Estimated by a model fitted to DFT

2H-WSe2 in P63/mmc, Al on W's site next to Be on W's site
functional: ML-estimated DFT-HSE06
binding energy Eb for Al_W (q = -1) + Be_W (q = 0) -> (Al_W–Be_W) (q = -1) (energy released on pairing): 0.75 eV

GaP in F-43m, Sn migration by the interstitial mechanism, zinc-blende, charge 0
functional: ML-estimated DFT-r2SCAN
migration barrier: 0.88 eV